Estimates, from a fitted model

Columns: ML-estimated forbidden gap [eV]; ML-estimated θ_D [K]; ML-estimated shear modulus [gigapascals]; ML-estimated incompressibility [GPa]; ML-estimated formation enthalpy [eV/at.]
AsP0.79Sn0.21Pt, 0.46 361 88 187 -0.60
Cr1 O6 Rb1 W2, 0.71 389 72 141 -2.17
Gd1 O1 Sb1 Se2, 0.8 210 27.7 60 -1.70
WS1.3Se0.7 (P63/mmc, No. 194), 1.9 249 41.2 57 -0.82
TlAs5Se3.2S4.8, 1.8 182 12.1 19.7 -0.20
Mo0.82Si0.18S0.2Se1.8, 1.1 259 32.8 58 -0.71
Mn3 P2 Se8, 2.1 198 17.0 34.5 -0.51
Bi1 K1 Te2, 0.58 166 15.8 28.4 -0.61